These calculated values have been blurred a little, so none is exact

{"compound": "θ-Al2O3", "system": "V_O-H_i pair", "method": "approximate HSE06", "complex binding energy for total charge +3 [eV]": -0.93}
{"compound": "diamond cubic Si", "space_group": "Fd-3m", "system": "interstitial Cu in the first coordination shell of one B atom in place of a host Si atom", "method": "approximate HSE06", "Fermi-level-dependent binding energy at mid-gap [eV]": 0.96}
{"compound": "wurtzite GaN", "system": "Li substituting for Ga and Zn substituting for Ga on neighbouring sites", "method": "approximate HSE06", "binding energy at E_F = the conduction band's bottom [eV]": -0.9}
{"compound": "4H-SiC", "system": "Sc in place of one Si atom paired with Si at a C site", "method": "approximate HSE06", "pair binding energy at total charge 0 [eV]": 1.14}
{"compound": "monoclinic HfO2", "space_group": "P21/c", "system": "vacancy of Hf next to interstitial Li", "method": "approximate HSE06", "remark": "the atom fills the vacancy; v_Hf(-4) may not be converged", "binding energy (attraction positive) for v_Hf(-4) + Li_i(+1) → v_Hf–Li_i(-3) [eV]": 4.15}
{"compound": "β-Ga2O3", "system": "substitutional Zn on the Ga site adjacent to one Li atom in an interstitial position", "method": "approximate HSE06", "binding energy of the neutral pair [eV]": 4.23}
{"compound": "HfZrO4", "space_group": "Pc", "system": "complex of Ga in place of one Hf atom and Mg at a Hf site, an ordered alloy", "method": "approximate HSE06", "remark": "the host may rearrange around Ga_Hf–Mg_Hf(-1); the host may rearrange around Mg_Hf(0)", "fixed-charge binding energy for Ga_Hf(-1) + Mg_Hf(0) → Ga_Hf–Mg_Hf(-1) [eV]": 0.66}
{"compound": "wurtzite AlN", "space_group": "P63mc", "system": "substitutional gallium on the aluminum sublattice paired with an extra, interstitial hydrogen atom", "method": "approximate HSE06", "binding energy (positive if they attract) (between neutral defects) [eV]": 0.2}